A (111) slab of tetragonal BiClPu (P4/nmm, tetragonal) was studied in ML-r2SCAN+rVV10, where its electron work function equals 3.6 eV.
A (100) slab of orthorhombic AgRu2Sc8 (Imm2, orthorhombic) was studied in ML-DFT (r2SCAN), where its electron work function equals 3.0 eV.